Machine-learning estimates, not calculations

formula, symmetry, system, functional, migration barrier [eV]
tetragonal germanium dioxide, P42/mnm, "diffusion of germanium-site strontium via germanium vacancies, rutile, net charge -6", estimated DFT-HSE06, 2.59